According to ML-DFT (r2SCAN), La3Sb9Ir8Pt4 (P4/mmm) has an ε2 at 1.25 eV excluding the intraband (Drude) term of 21.9.
According to ML-DFT (r2SCAN), Sr2PdSi2 (C2/m) has an ε2 at 1.25 eV excluding the intraband (Drude) term of 13.2.
At the ML-DFT (r2SCAN) level, ZnFeSn4PdC (I-4) shows an ε2 at 1.25 eV excluding the intraband (Drude) term of 32.6.
According to ML-DFT (r2SCAN), Sc6Ge2P3Se (C2/m) has an ε2 at 1.25 eV excluding the intraband (Drude) term of 15.6.
According to ML-DFT (r2SCAN), GaHgRu4Pt5 (C222) has an ε2 at 1.25 eV excluding the intraband (Drude) term of 58.6.
According to ML-r²SCAN+rVV10, Sr2Bi4Te2Ir2Pd5 (P21/m) has an ε2 at 1.25 eV excluding the intraband (Drude) term of 20.6.
According to ML-DFT (r2SCAN), La2ScIr3Pd4 (P-4m2) has an ε2 at 1.25 eV excluding the intraband (Drude) term of 31.4.
According to ML-DFT (r2SCAN), LaThCN (P4/nmm) has an ε2 at 1.25 eV excluding the intraband (Drude) term of 9.1.